Estimated by a model fitted to DFT

Q: What does ML-estimated HSE06 give for zirconium in place of one aluminum atom next to an iron atom at an interstitial site in 2H-AlN?
A: The neutral-state association energy is 0.84 eV.

Q: What does surrogate HSE06 give for Mo on Ga's site next to Sn on Ga's site in wurtzite GaN?
A: The stabilization energy of the pair in Mo_Ga(0) + Sn_Ga(+1) → Mo_Ga–Sn_Ga(+1) is 0.06 eV.

Q: What does ML-estimated HSE06 give for the first-neighbour pair formed by substitutional In on the Zn site and the Te-on-S substitution in zinc-blende ZnS?
A: The binding energy (positive if they attract) (Fermi level at mid-gap) is 0.07 eV.

Task: estimate the ML-predicted DFT-HSE06 result for the complex formed by substitutional vanadium and interstitial Cr in germanium (Ge).
Answer: binding energy for Fermi level at the valence band maximum (positive if bound) 0.57 eV

Q: What does ML-estimated HSE06 give for Sc substituting for Y next to a single Y interstitial in bixbyite Y2O3?
A: The complex binding energy, Sc_Y(0) + Y_i(+1) → Sc_Y–Y_i(+1) is 0.79 eV.

Q: What does estimated HSE06 give for a single F vacancy directly beside the C interstitial in CaF2 (Fm-3m)?
A: The association energy for v_F(+1) + C_i(+1) → v_F–C_i(+2) is 0.09 eV.

Task: estimate the ML-HSE06 result for the Si monovacancy as a nearest neighbour of an extra Cl atom between lattice sites in 4H-SiC (remark: shallow levels aren't counted).
Answer: thermodynamic charge transition level (-2/-3) from the valence band 2.92 eV

Task: estimate the ML-HSE06 result for a nearest-neighbor pair of a H interstitial and a Nb_Ge substitution in quartz-type GeO2 (remark: shallow levels aren't counted).
Answer: transition level above valence band (+2/0) 3.48 eV

Task: estimate the ML-HSE06 result for Mg replacing an Al atom paired with Sn substituting for Al in α-Al2O3 (remark: shallow levels aren't counted).
Answer: ε(0/-2) − E_V 6.26 eV

Task: estimate the surrogate HSE06 result for La on Ti's site next to La on Ti's site in anatase TiO2 (I41/amd) (remark: shallow levels aren't counted).
Answer: (0/-2) level measured from the valence band maximum 1.22 eV

Q: What does estimated HSE06 give for the Mg_C-O_i pair in cubic diamond (C)?
A: The binding energy (positive if they attract) (Fermi level at mid-gap) is 3.45 eV.

Q: What does ML-r2SCAN give for mobile interstitial Co in the +2 charge state in YF3 (Pnma) (orthorhombic)?
A: The activation energy for migration is 1.8 eV.

Q: What does ML-HSE06 give for the 1NN complex of Ta on the Zn sublattice with one Al atom in place of a host Zn atom in wurtzite ZnO (remark: shallow levels aren't counted)?
A: The transition level above valence band (+4/+3) is 1.39 eV.

Task: estimate the ML-predicted r2SCAN result for Re_Si with a neighbouring V_Si in TiSi2 (C54).
Answer: energy barrier for diffusion (excluding formation) 1.8 eV

Task: estimate the estimated HSE06 result for Si on Hf's site next to interstitial Be in HfZrO4 (Pc) (an ordered alloy).
Answer: pair binding energy (Si_Hf(0) + Be_i(0) → Si_Hf–Be_i(0)) 1.66 eV

Q: What does ML-predicted HSE06 give for the As-on-O substitution next to a single Re atom replacing In in InGaZnO4 (P2/m) (an ordered alloy)?
A: The complex binding energy with E_F at mid-gap is 0.88 eV.

Task: estimate the estimated HSE06 result for the Br_O-O_i complex in monoclinic HfO2.
Answer: binding energy (Fermi level at mid-gap) 1.13 eV

Q: What does estimated HSE06 give for a S_P substitution paired with zirconium replacing a gallium atom in zinc-blende GaP (F-43m) (remark: shallow levels aren't counted)?
A: The ε(+1/0) above the valence band maximum is 1.57 eV.

Task: estimate the surrogate HSE06 result for a single Se atom replacing Si and Sb occupying one Si site on neighbouring sites in diamond cubic Si.
Answer: binding energy (positive if they attract) (Sb_Si(+1) + Se_Si(0) → Sb_Si–Se_Si(+1)) 0.65 eV

Task: estimate the ML-estimated HSE06 result for a complex of a Te_N substitution and a vacant O site in sinoite (Si2N2O) (remark: shallow levels aren't counted).
Answer: transition level for +3/+2 relative to the VBM 0.6 eV

Q: What does ML-predicted r2SCAN give for vacancy-assisted P on C sites (with V_C) in TaC (Fm-3m) (rock-salt)?
A: The kinetic barrier to long-range diffusion is 3.89 eV.

Task: estimate the ML-estimated HSE06 result for the Ca_Sn-F_O complex in rutile SnO2 (P42/mnm).
Answer: pair binding energy for a Fermi level at the conduction band's bottom 1.49 eV

Q: What does estimated HSE06 give for a complex of one Ge atom in place of a host La atom and one Mg atom in place of a host La atom at nearest-neighbour separation in rhombohedral LaAlO3?
A: The energy gain upon Ge_La(-3) + Mg_La(-1) → Ge_La–Mg_La(-4) is -0.05 eV.

Task: estimate the surrogate HSE06 result for the I_Te-Nb_Cd complex in cubic CdTe.
Answer: fixed-charge binding energy for I_Te(+1) + Nb_Cd(0) → I_Te–Nb_Cd(+1) 0.22 eV

Task: estimate the ML-predicted HSE06 result for Ti on Al's site next to a vacancy of As in zinc-blende AlAs (F-43m) (remark: shallow levels aren't counted).
Answer: E(+1/0) − E_VBM 0.93 eV

Task: estimate the estimated r2SCAN result for vacancy-assisted Ta on Zr sites (with V_Zr) with charge -3 in ZrO2 (P42/nmc) (tetragonal).
Answer: migration barrier 3.6 eV

Q: What does ML-predicted HSE06 give for the Be_Si-Cu_i complex in α-quartz SiO2?
A: The binding energy (positive if they attract) (Be_Si(0) + Cu_i(+1) → Be_Si–Cu_i(+1)) is 3.18 eV.

Task: estimate the estimated HSE06 result for a single Sc atom replacing Mg and an extra Be atom between lattice sites side by side in MgO (Fm-3m).
Answer: binding energy (positive if they attract) (Sc_Mg(0) + Be_i(0) + e⁻ → Sc_Mg–Be_i(-1)) 0.75 eV

Q: What does ML-predicted HSE06 give for barium substituting for boron next to interstitial chlorine in cubic BN (remark: shallow levels aren't counted)?
A: The (0/-1) level measured from the valence band maximum is 4.64 eV.

Task: estimate the ML-estimated r2SCAN result for the interstitial Ru atom with charge +1 in LiTaO3 (rhombohedral).
Answer: diffusion barrier 1.88 eV

Q: What does estimated r2SCAN give for interstitial Ni diffusion in GaSb (F-43m) (zinc-blende, charge +1)?
A: The migration enthalpy is 0.26 eV.

Q: What does estimated HSE06 give for a vacancy of O next to interstitial Cl in bixbyite In2O3?
A: The binding energy of the pair in charge state +2 is 0.09 eV.